amorphous Ta51Hf49 oxynitride with 7% N / ML-r2SCAN+rVV10 (remark: a learned potential made the glass) / Young's modulus 126 GPa
CdGe7Te8 [R3m, No. 160] / ML-r2SCAN+rVV10 / conduction-band effective mass 0.253 m0
In3Zn2Cs8I10F5 [P-1, No. 2] / ML-r2SCAN+rVV10 / bulk modulus 13.6 GPa
melt-quenched amorphous B–Ta–O (17.4 at.% B, 16.1 at.% Ta and 66.4 at.% O) / ML-DFT (r2SCAN) (remark: a learned potential made the glass) / DC dielectric constant 10.5
Au42Al7Th3Se15S2 [C2, No. 5] / ML-DFT (r2SCAN) / electron-phonon resistivity at 300 K 63 micro-ohm cm
GaAgGe2P4(111) surface [Pc, No. 7] / ML-r2SCAN+rVV10 / IP 5.32 eV
Rb3SnHF8 [C2/c, No. 15] / ML-DFT (r2SCAN) / hole mass 28.6 m0
melt-quenched amorphous B–Si–O (21.4 at.% B, 15.5 at.% Si and 63.1 at.% O) / ML-r2SCAN+rVV10 (remark: a learned potential made the glass) / energy of formation -2.72 eV atom⁻¹